| Compound | Space group | Theory | Result |
|---|---|---|---|
| monoclinic BaLaAlSe4 | P21/m, no. 11 | ML-r2SCAN and r2SCAN+rVV10 | electronic permittivity 5.9 |
| rhombohedral NaHoSe2 | R-3m, no. 166 | ML-r2SCAN | electronic permittivity by r2SCAN 5.4 |
| monoclinic PtZrO4 | C2/m, no. 12 | ML-r2SCAN | electronic permittivity by r2SCAN 5.4 |
| RbErCr2O8 | P-3m1 | ML-HSE06 | electronic permittivity 2.9 |
| tetragonal Ga2GeSe | P-4m2, no. 115 | ML-r2SCAN | electronic permittivity by r2SCAN 13 |
| monoclinic C4H3NO3 | P21/c, no. 14 | ML-HSE06 | electronic permittivity 2.9 |
| rhombohedral Bi2MgSnO6 | R3, no. 146 | ML-r2SCAN | electronic permittivity by r2SCAN 5.2 |
| triclinic Y3Hf2Ti4I2ClO15 | P-1, no. 2 | ML-r2SCAN and HSE06 | electronic permittivity 4.3 |